crystal  space group  functional  conduction-band effective mass [mₑ]
triclinic LaInGe11Te4Se3  No. 1  ML-r²SCAN+rVV10  0.3